- TlMoF3 (space group R-3m), (10-11) surface: ML-r2SCAN+rVV10 surface energy 0.44 J/m2
- Mn3HfSi4 (space group #6), (10-2)-oriented surface: ML-DFT (r2SCAN) surface energy 1.79 J/m2